# Output of a DFT surrogate for real and hypothetical materials

At the ML-r2SCAN level, Sc3Cu4Ge4 (space group Immm, no. 71) shows a minimum principal-axis bare plasma energy ħω_p,min of 2.49 eV.
According to ML-r2SCAN, ScB4Rh12N2 (space group R-3m, no. 166) has a minimum principal-axis bare plasma energy ħω_p,min of 3.45 eV.
According to ML-r2SCAN+rVV10, AlSi2Sb3 (space group I4/mmm, no. 139) has a minimum principal-axis bare plasma energy ħω_p,min of 2.68 eV.
At the ML-r2SCAN level, Y4Pd3Hf (space group Pmm2, no. 25) shows a minimum principal-axis bare plasma energy ħω_p,min of 1.93 eV.
At the ML-r2SCAN level, Ba6PdAg5 (space group R3, no. 146) shows a minimum principal-axis bare plasma energy ħω_p,min of 2.73 eV.
According to ML-r2SCAN, HfNi7P2 (space group I4/mmm) has a minimum principal-axis bare plasma energy ħω_p,min of 2.68 eV.
At the ML-r2SCAN+rVV10 level, La2PtSi (space group R3m, no. 160) shows a minimum principal-axis bare plasma energy ħω_p,min of 1.38 eV.
According to ML-r2SCAN, PdVSb (space group P3m1, no. 156) has a minimum principal-axis bare plasma energy ħω_p,min of 2.18 eV.
According to ML-r2SCAN, Pd2Ni7RuSb2 (space group Imma, no. 74) has a minimum principal-axis bare plasma energy ħω_p,min of 2.71 eV.
At the ML-r2SCAN level, Cu6Sn5 (space group C2/m, no. 12) shows a minimum principal-axis bare plasma energy ħω_p,min of 5.52 eV.
At the ML-r2SCAN level, Ti4Ga3Pt (space group Pmmm, no. 47) shows a minimum principal-axis bare plasma energy ħω_p,min of 2.91 eV.
According to ML-r2SCAN, Ba3Sr10Ag6 (space group P4/mmm) has a minimum principal-axis bare plasma energy ħω_p,min of 2.01 eV.